Properties predicted by machine learning.

CaSb2O6 [P-31m], interstitial F, in the growth that favours it most; ML-r2SCAN with HSE06 band edges (remark: further charges may be stable); formation energy with the Fermi level at midgap: 2.86 eV
AgNb0.75Sb0.25O3/KNbO3 on Ca0.5Pb0.5SnO3(001); an ML model of a dielectric-dependent hybrid with spin–orbit coupling (remark: this method failed a lab check); valence band offset E_v(first layer) − E_v(second layer): 0.34 eV